Calculated results with some random noise added

monoclinic HfO2, In_Hf–Ba_Hf by approximate HSE06 → Eb for Fermi energy at the conduction band edge (energy released on pairing) -0.09 eV